These calculated values have been blurred a little, so none is exact

Task: estimate the approximate r2SCAN result for mobile interstitial He, q = 0 in θ-Al2O3.
Answer: energy barrier for diffusion (excluding formation) (along [0 1 0]) 0.22 eV

Q: What does approximate HSE06 give for Mg migration by the interstitial mechanism in LaAlO3 (space group R-3c) (rhombohedral, charge +2) (remark: 2 of the search's elastic bands or relaxations gave no result, which could hide a lower path)?
A: The kinetic barrier to long-range diffusion (in all three dimensions) is 0.59 eV.